Be₂HgTe₃(100) surface (Imm2) was studied in ML-r²SCAN+rVV10, where its IP equals 5.40 eV. The (111) surface of Hf3WN6 (Ia-3) was studied in ML-r²SCAN+rVV10, where its IP equals 5.48 eV. Within ML-r²SCAN+rVV10, HoSbS₃(0001) surface (R-3m) (remark: 4f levels left out) is found to have an IP of 6.37 eV. Al₄CuAs₃Te₂(001) surface (I-4m2) was studied in ML-DFT (r2SCAN), where its IP equals 5.26 eV. SnCdRb₂O₄(001) surface (I-42m) was studied in ML-DFT (r2SCAN), where its IP equals 3.67 eV. PbLuO₃Br(001) surface (C2/m) was studied in ML-DFT (r2SCAN), where its IP equals 7.62 eV. Within ML-DFT (r2SCAN), Tc₂CrCa₂O₁₂(20-1) surface (C2/c) is found to have an IP of 8.03 eV. Within ML-r²SCAN+rVV10, GaAs(0001) surface (P3m1) is found to have an IP of 5.16 eV.